# Approximate values from a learned model for possibly hypothetical materials (not calculations)

At the ML-r²SCAN+rVV10 level, glassy As₀.₁₁Sb₀.₃₉S₀.₅ (remark: a learned potential made the glass) shows a mean number of nearest neighbours of 3. At the ML-r²SCAN+rVV10 level, glassy Ga₀.₁₅Ge₀.₂₇Te₀.₂₇Se₀.₃₁ (remark: a learned potential made the glass) shows a mean number of nearest neighbours of 3. According to ML-DFT (r2SCAN), non-crystalline Ni₀.₅₅Ta₀.₂₃Mo₀.₂₂ (remark: a learned potential made the glass) has a mean number of nearest neighbours of 12. At the ML-r²SCAN+rVV10 level, glassy Si₀.₃₇C₀.₃₉S₀.₂₄ (ρ = 2.412 g/cm³) (remark: a learned potential made the glass; the potential biases the coordination) shows a mean number of nearest neighbours of 4. According to ML-DFT (r2SCAN), non-crystalline Co₀.₅₅Fe₀.₂₆B₀.₁₉ (remark: a learned potential made the glass) has a mean number of nearest neighbours of 12. According to ML-DFT (r2SCAN), amorphous Ti18Mg36Zr19N27 (remark: a learned potential made the glass) has a mean number of nearest neighbours of 11. According to ML-r²SCAN+rVV10, glassy Sn₀.₀₇Sb₀.₂₁Se₀.₇₂ (remark: a learned potential made the glass) has a mean number of nearest neighbours of 3. At the ML-r²SCAN+rVV10 level, amorphous Ge9Sb13Te78 (remark: a learned potential made the glass) shows a mean number of nearest neighbours of 3. At the ML-r²SCAN+rVV10 level, non-crystalline Ti₀.₆₆Zn₀.₁₈Ge₀.₁₆ (remark: a learned potential made the glass) shows a mean number of nearest neighbours of 12. At the ML-r²SCAN+rVV10 level, glassy Ca₀.₅₆Zr₀.₂₁Se₀.₂₃ (remark: a learned potential made the glass) shows a mean number of nearest neighbours of 10. At the ML-r²SCAN+rVV10 level, glassy Hf₀.₅₄C₀.₃₅N₀.₁₁ (ρ = 1.539 g/cm³) (remark: a learned potential made the glass; the potential biases the coordination) shows a mean number of nearest neighbours of 6. According to ML-DFT (r2SCAN), non-crystalline Ni₀.₆₅W₀.₁₂Hf₀.₀₅C₀.₁₈ (remark: a learned potential made the glass) has a mean number of nearest neighbours of 11. According to ML-r²SCAN+rVV10, amorphous As55P45 (remark: a learned potential made the glass) has a mean number of nearest neighbours of 3. According to ML-r²SCAN+rVV10, glassy Co₀.₅₇N₀.₃₅H₀.₀₈ (ρ = 2.315 g/cm³) (remark: a learned potential made the glass; the potential biases the coordination) has a mean number of nearest neighbours of 6. At the ML-r²SCAN+rVV10 level, glassy Si₀.₆₁Se₀.₃₉ (remark: a learned potential made the glass) shows a mean number of nearest neighbours of 3. At the ML-r²SCAN+rVV10 level, amorphous In20Si11Se65S4 (remark: a learned potential made the glass) shows a mean number of nearest neighbours of 3. At the ML-r²SCAN+rVV10 level, glassy Ga–H (75 at.% Ga and 25 at.% H, ρ = 2.102 g/cm³) (remark: a learned potential made the glass; the potential biases the coordination) shows a mean number of nearest neighbours of 5. At the ML-r²SCAN+rVV10 level, glassy Ge₀.₄₁As₀.₂₆Se₀.₃₃ (remark: a learned potential made the glass) shows a mean number of nearest neighbours of 3. According to ML-r²SCAN+rVV10, amorphous Mg73H27 at 1.738 g/cm³ (remark: a learned potential made the glass; the potential biases the coordination) has a mean number of nearest neighbours of 7. According to ML-r²SCAN+rVV10, glassy As₀.₃₅Te₀.₅₈S₀.₀₇ (remark: a learned potential made the glass) has a mean number of nearest neighbours of 2. According to ML-DFT (r2SCAN), non-crystalline Fe₀.₇₉Mo₀.₀₇B₀.₁₄ (remark: a learned potential made the glass) has a mean number of nearest neighbours of 12. According to ML-r²SCAN+rVV10, glassy Ti₀.₁₇Sb₀.₂₃Se₀.₃₄S₀.₂₆ (remark: a learned potential made the glass) has a mean number of nearest neighbours of 3. According to ML-DFT (r2SCAN), non-crystalline Ti₀.₄W₀.₃₉Mg₀.₁₁B₀.₁ (remark: a learned potential made the glass) has a mean number of nearest neighbours of 12. According to ML-r²SCAN+rVV10, glassy Sn₀.₂₇Se₀.₃₄S₀.₃₉ (remark: a learned potential made the glass) has a mean number of nearest neighbours of 3.